Sc4AlSiN2 (space group P-6m2) by ML-r2SCAN -> Drude plasma energy ħΩ_p 3.87 eV
Ca₇Zr₄Ti₅AgAu (space group P1̄, No. 2) by ML-r2SCAN -> Drude plasma energy ħΩ_p 1.56 eV
PdRh4As2 (space group P1) by ML-r2SCAN -> Drude plasma energy ħΩ_p 2.27 eV
Ce2USe3S3 (space group Fmm2) by ML-r2SCAN -> r2SCAN plasma frequency 0.53 eV